Learned estimates of DFT results for real and hypothetical materials (not simulated directly).

ML-r2SCAN+U+rVV10 gives RuWF8 (P31c) an estimated band gap of 0.93 eV. ML-r2SCAN+U+rVV10 predicts that CdMn2BaCs2Cl10 (C2, no. 5) has an estimated band gap of 3.94 eV.